Approximate values from a learned model for materials that may not exist (not first-principles results):

When a-ZnO-SiO2 (molar ratio 93:7) is calculated with ML-r²SCAN+rVV10 (remark: a learned potential made the glass), the Young's modulus is 86 GPa. We ran ML-HSE06 on Tl2Ti5O11 (space group C2/c) and found that its estimated bandgap is 3.6 eV. When Si(100) covered by MgY, with Pt segregated at the interface is calculated with ML-r2SCAN, the interface energy per unit area is -1.0 J m⁻². When the (011) surface of Pd4Al11 (space group P-1) is calculated with ML-r2SCAN, the surface energy is 1.2 J m⁻². We ran ML-r²SCAN+rVV10 with HSE06 band edges on a film of trigonal Pr2O2S(0001) on orthorhombic GeSe(001) (remark: 4f levels left out) and found that its Ev(Pr2O2S) - Ev(GeSe) is -1.6 eV. We ran ML-r²SCAN+rVV10 on V2TeSe3 (space group Pm) and found that its compression modulus is 37 GPa. When Ag16Cd8SnSi7O32 (space group P1) is calculated with ML-r²SCANh, the heat of formation is -1.4 eV atom⁻¹. When orthorhombic BaSi2O5(100) with an orthorhombic YGe(001) overlayer is calculated with ML-r²SCAN+rVV10 with HSE06 band edges (remark: this method failed a lab check), the Schottky barrier to the conduction band is 1.2 eV. When the Al–Cu antisite pair in AlCu3Ag3Au (space group I4/mcm) (charge: 0) is calculated with ML-r2SCAN, the E_f (close antisite pair) is 0.1 eV. We ran ML-r²SCAN+rVV10 with HSE06 band edges on the CaO(001)–Au(001) interface and found that its Schottky barrier to the conduction band is 3.4 eV. We ran ML-r²SCAN+rVV10 on Ru2GeO4 (space group P-1) and found that its heat of formation is -1.2 eV atom⁻¹. When the ZnO(11−20)–Cd(0001) interface is calculated with ML-r²SCAN+rVV10 with HSE06 band edges, the Schottky barrier to the conduction band is 0.0 eV. We ran ML-r2SCAN on URu2Sc20 (space group Fd-3m) and found that its heat of formation is -0.1 eV atom⁻¹. We ran ML-r²SCAN+rVV10 on Pm-3m KMgF3(100) on Pnma Sr3SiO(010) (remark: this method failed a lab check) and found that its interface separation energy is 1.1 J m⁻². We ran ML-r²SCAN+rVV10 on a-Si0.62Al0.26Pb0.12O0.75N0.67 (remark: a learned potential made the glass) and found that its Young's modulus is 138 GPa. We ran ML-r²SCAN with HSE06's shift on amorphous Zr82La18 oxide (remark: a learned potential made the glass; this method failed a lab check) and found that its estimated optical gap E_opt from Tauc extrapolation is 5.2 eV. When RbLa(SO4)2 (space group P2/c) is calculated with ML-r2SCAN, the G is 21 GPa. We ran ML-r2SCAN on ZrNi3 on AlSb(001) and found that its interface energy per unit area is 0.7 J m⁻². When a film of tetragonal PdS(101) on cubic NaBr(110) is calculated with ML-r²SCAN+rVV10 with HSE06 band edges, the Ev(PdS) - Ev(NaBr) is 1.7 eV. When Ba3ZnO4 (space group R-3m) is calculated with ML-r2SCAN, the r2SCAN electronic dielectric constant is 3.9. When K2BiScO4 (space group P21) (temperature: 300) is calculated with ML-r2SCAN, the lattice contribution to the thermal conductivity at 300 K (directional average, single isotope per element, r2SCAN + BTE) is 1.7 W m⁻¹ K⁻¹. When Ca4ScBO8 (space group P21/c) is calculated with ML-r2SCAN, the hole eff. mass is 7 m0. When the W–Sn antisite pair in SnW2O8 (space group P213) (charge: 0) is calculated with ML-r2SCAN, the E_f (close antisite pair) is 2.7 eV. We ran ML-r2SCAN on DyYCrO6 (space group P4/nmm) and found that its heat of formation is -3.0 eV atom⁻¹.